Estimated by a model fitted to DFT

compound  functional  remark  ideal work of separation [J m⁻²]
RuO₂(110) (P4₂/mnm)/ThN(111) (Fm-3m)  ML-r²SCAN+rVV10  -  5.76
Ba₃P₂O₈(0001) (R-3m)/CaSnO₃(0001) (R-3)  ML-r²SCAN+rVV10  -  1.58
P6/mmm ThNi2(10-10) on Cmc21 Sr2Nb2O7(010)  ML-r²SCAN+rVV10  this method failed a lab check: work of separation  1.94
Pd(110) (Fm-3m)/Sb₂Se₃(100) (Pnma)  ML-r²SCAN+rVV10  this method failed a lab check: work of separation  2.12
BaAg₅(10-10) (P6/mmm)/InTe(100) (Fm-3m)  ML-r²SCAN+rVV10  -  1.24
Fm-3m HfB12(100) on Fd-3m HfMo2(100)  ML-r²SCAN+rVV10  -  6.43
TlCl(110) (Pm-3m)/PtO₂(010) (Pnnm)  ML-r²SCAN+rVV10  -  1.12
La(001) on C-ended Ti3AlC(111) (antiperovskite structure)  ML-r²SCAN+rVV10  this method has passed no lab check, and failed one on pairs that react  3.04
R-3c Ni3C(10-14) on Fm-3m SrSe(100)  ML-r²SCAN+rVV10  this method failed a lab check: work of separation  1.56
Ti(0001) coating on TiO2-terminated SrTiO₃(001)  ML-r²SCAN+rVV10  this method failed a lab check: a work of adhesion's change between two substrates  3.26
HfIr₃(111) (Pm-3m)/FeSn(0001) (P6/mmm)  ML-r²SCAN+rVV10  -  4.92
Pm-3m TbZn(111) on Pm-3m TmAu(100)  ML-r²SCAN+rVV10  -  2.67
I-42d AgAlS2(110) on I-42m Cu2HgGeS4(110)  ML-r²SCAN+rVV10  -  0.98
V₂GaC(0001) (P6₃/mmc)/ScTaO₄(010) (P2/c)  ML-r²SCAN+rVV10  this method failed a lab check: work of separation  2.03
W(110) (Im-3m)/ScSi(111) (Cmcm)  ML-r²SCAN+rVV10  -  4.36
Li(110) (Im-3m)/SrMg(100) (Pm-3m)  ML-r²SCAN+rVV10  -  1.1